These calculated values have been blurred a little, so none is exact.

Property: 3D migration barrier; system: Ti hopping between interstitial positions in fluorite-type CaF2 (2+ charge state, unpaired electrons: 2); approximate r²SCAN value: about 3.46 eV.
For the energy barrier for migration along [0 0 1] for Ga hopping between interstitial positions in α-quartz SiO2 (3+ charge state), the approximate HSE value is 0.3 eV.
We report the approximate r²SCAN 3D migration barrier for Cr hopping between interstitial positions in fluorite-type CaF2 (1+ charge state, unpaired electrons: 5) (remark: r2SCAN's barrier changed by -0.31 eV from the smaller supercell to the larger, so it may not be converged in the cell's size) as 1.2 eV.
Question: For Ga hopping between interstitial positions in rutile SnO2 (3+ charge state), what is the energy barrier for migration along [0 0 1] in approximate HSE? Answer: 0.00 eV.
In this work, the (1 0 0) in-plane migration barrier for diffusion of the F_O-Vac_O complex in monoclinic HfO2 (3+ charge state) (remark: The guest and the vacancy have formal charges of one sign, so they may repel, and be kept together only by the definition) at the approximate HSE level is 1.41 eV.
We report the approximate r²SCAN energy barrier for migration along [3 -1 0] for diffusion of the As_Si-Vac_Si complex in C54 TiSi2 as 0.40 eV.
Using approximate r²SCAN, we find that the 3D migration barrier for S hopping between interstitial positions in wurtzite BeO (2- charge state) is 4.19 eV.
The approximate HSE data give the 3D migration barrier for S migration by the interstitial mechanism in BAs (F-43m, zinc-blende, charge 0) as 1.19 eV.
The approximate HSE result for the energy barrier for migration along [0 0 1] of Fe migration by the interstitial mechanism in ZrSiO4 (I41/amd, zircon-type, charge 0, unpaired electrons: 2) is about 0.13 eV.
The approximate HSE data give the 3D migration barrier for Ge hopping between interstitial positions in bixbyite In2O3 (4+ charge state) (remark: r2SCAN's barrier changed by -0.67 eV from the smaller supercell to the larger, so it may not be converged in the cell's size) as about 0.89 eV.
In approximate r²SCAN, the 3D migration barrier associated with diffusion of the S_O-Vac_O complex in anatase TiO2 (2+ charge state) is 1.5 eV.
With approximate r²SCAN, the 3D migration barrier for Co migration by the vacancy mechanism in Pt (Fm-3m, fcc, on Pt's site, paired with a vacancy of Pt) (remark: In r2SCAN the guest polarises the host, so that the supercell has 24 Bohr magnetons at the lowest form, and 20 at the saddle; The program warned of saddle_point at the lowest form or on the highest hop, so an electronic state may not be the lowest) is 1.32 eV.
At the approximate HSE level, the 3D migration barrier for As migration by the interstitial mechanism in BeO (P63mc, wurtzite, charge -1) is 0.9 eV.
With approximate r²SCAN, the energy barrier for migration along [0 1 0] for diffusion of the Nb_Ni-Vac_Ni complex in orthorhombic NiSi is about 1.93 eV.
The approximate HSE value of the (0 0 1) in-plane migration barrier for Be hopping between interstitial positions in tetragonal SnO (2+ charge state) is 0.6 eV.
Approximate r²SCAN predicts the energy barrier for migration along [0 0 1] for Mg migration by the interstitial mechanism in SiO2 (P3221, α-quartz, charge +2) to be 0.4 eV.
The (0 0 1) in-plane migration barrier obtained with approximate HSE for Pd migration by the interstitial mechanism in AlN (P63mc, wurtzite, charge 0) is 1.45 eV.
[approximate HSE] The 3D migration barrier for Br hopping between interstitial positions in GaP (1- charge state) (remark: The lowest form's or the saddle's largest moves, in the smaller cell and then in HSE06, add up to over 0.8 Å, so HSE06's value is less sure) is 0.74 eV.
